# Surrogate-model predictions for materials that may not exist

formula; space group; theory; predicted energy band gap [eV]
Sc2RhIn; Fm-3m; ML-r²SCAN; 0.00